Estimated by a model fitted to DFT

AlN, nickel interstitial defect neighboring a potassium interstitial defect (Ni_i–K_i) by surrogate HSE (remark: shallow levels aren't counted) -> transition level above valence band (+1/0) 4.84 eV
monoclinic HfO2, vanadium interstitial defect neighboring nitrogen replacing oxygen by ML-HSE (remark: shallow levels aren't counted) -> transition level above valence band (+5/+4) 0.82 eV
alpha-Al2O3 (R-3c), Na on Al's site next to interstitial Na by ML-HSE (remark: shallow levels aren't counted) -> transition level above valence band (+2/+1) 0.32 eV
InGaZnO4 (P2/m, No. 10), lithium replacing zinc neighboring arsenic replacing zinc (LiZn–AsZn), an ordered alloy by ML-estimated HSE (remark: shallow levels aren't counted) -> transition level above valence band (+1/0) 2.17 eV
β-Si3N4, zirconium replacing silicon neighboring potassium replacing silicon (ZrSi–KSi) by ML-predicted HSE (remark: shallow levels aren't counted) -> transition level above valence band (0/-1) 1.17 eV
rutile GeO2, nickel interstitial defect neighboring gallium replacing oxygen (Ni_i–Ga_O) by ML-estimated HSE (remark: shallow levels aren't counted) -> transition level above valence band (+1/0) 2.65 eV
wurtzite GaN (P63mc), Ge on Ga's site next to Ti on Ga's site by ML-predicted HSE (remark: shallow levels aren't counted) -> transition level above valence band (+2/+1) 2.37 eV
Si, chlorine interstitial defect neighboring germanium at a substitutional site (Cl_i–Ge_Si) by surrogate HSE (remark: shallow levels aren't counted) -> transition level above valence band (+1/0) 1.07 eV
rutile TiO2 (P42/mnm), W on Ti's site next to interstitial Li by ML-estimated HSE (remark: shallow levels aren't counted) -> transition level above valence band (+3/+2) 2.69 eV
h-BN, chlorine replacing nitrogen neighboring arsenic replacing nitrogen (ClN–AsN) by ML-estimated HSE (remark: shallow levels aren't counted) -> transition level above valence band (+1/0) 3.98 eV
diamond (C), potassium interstitial defect neighboring arsenic at a substitutional site (K_i–As_C) by estimated HSE (remark: shallow levels aren't counted) -> transition level above valence band (+1/0) 4.14 eV
zircon-type HfSiO4, arsenic replacing silicon neighboring arsenic replacing oxygen (AsSi–AsO) by ML-predicted HSE (remark: shallow levels aren't counted) -> transition level above valence band (+2/+1) 2.17 eV
hexagonal La2O3 (P-3m1), Sb on La's site next to Sr on La's site by estimated HSE (remark: shallow levels aren't counted) -> transition level above valence band (+1/-1) 3.05 eV
monoclinic ZrO2 (P21/c, No. 14), potassium replacing zirconium neighboring hafnium replacing zirconium (KZr–HfZr) by ML-HSE (remark: shallow levels aren't counted) -> transition level above valence band (+1/-1) 1.03 eV
bixbyite In2O3 (Ia-3, No. 206), cobalt interstitial defect neighboring carbon replacing oxygen (Co_i–C_O) by ML-predicted HSE (remark: shallow levels aren't counted) -> transition level above valence band (+6/+5) 1.05 eV